Estimated by a model fitted to DFT

P63/mmc Zr(10-11) on Fd-3m YNi2(111) was studied in surrogate r2SCAN+rVV10, where its work of separation equals 3.36 J/m². P6_3/mmc neodymium (0001) on top of P-6m2 tungsten carbide (11-20) was studied in surrogate r2SCAN+rVV10, where its work of separation equals 3.42 J/m². Within surrogate r2SCAN+rVV10, Cmcm CaAg (001) on top of Pbam Bi2Al4O9 (010) (remark: this method failed a lab check: work of separation) is found to have a work of separation of 0.98 J/m². Within surrogate r2SCAN+rVV10, P63/mmc Cd(0001) on Fm-3m ZrO2(110) (remark: this method failed a lab check: work of separation) is found to have a work of separation of 0.68 J/m². Within surrogate r2SCAN+rVV10, the aluminum (001)–molybdenum monocarbide (10−10) interface (remark: this method has passed no lab check, and failed one on pairs that react) is found to have a work of separation of 3.63 J/m². Within surrogate r2SCAN+rVV10, R-3m bismuth (01-12) on top of R-3c indium borate (10-14) (remark: this method failed a lab check: work of separation) is found to have a work of separation of 0.39 J/m². Within surrogate r2SCAN+rVV10, I4/mmm Ca4Sb2O(001) on F-43m CdTe(110) is found to have a work of separation of 0.37 J/m². Within surrogate r2SCAN+rVV10, P-3m1 lanthanum oxide (0001) on top of Pmn2_1 Cu2MgSiSe4 (010) is found to have a work of separation of 0.74 J/m². P6_3/mmc Ta2AlC (0001) on top of Fm-3m aluminum (111) was studied in surrogate r2SCAN+rVV10, where its work of separation equals 4.05 J/m². Within surrogate r2SCAN+rVV10, P6/mmm zirconium diboride (10-11) on top of Pm-3n trivanadium silicide (100) is found to have a work of separation of 3.98 J/m². Within surrogate r2SCAN+rVV10, Pnma SrNbO3 (100) on top of Fd-3m magnesium orthogermanate (110) (remark: this method failed a lab check: work of separation) is found to have a work of separation of 3.09 J/m². Within surrogate r2SCAN+rVV10, I4/mcm Hf2Ge (112) on top of Im-3m lithium (100) is found to have a work of separation of 1.88 J/m². Fm-3m gold (110) on top of Pnma iridium monosilicide (010) was studied in surrogate r2SCAN+rVV10, where its work of separation equals 2.62 J/m². Within surrogate r2SCAN+rVV10, P6/mmm ThNi2 (10-11) on top of Fd-3m germanium (111) (remark: this method failed a lab check: work of separation) is found to have a work of separation of 2.44 J/m². Pnma Ni3B(010) on R-3m Ge4As2Te7(0001) was studied in surrogate r2SCAN+rVV10 (remark: this method failed a lab check: work of separation), where its work of separation equals 2.55 J/m². Within surrogate r2SCAN+rVV10, Cmcm titanium disilicide (010) on top of Fddd RuAl2 (111) (remark: this method failed a lab check: work of separation) is found to have a work of separation of 2.75 J/m².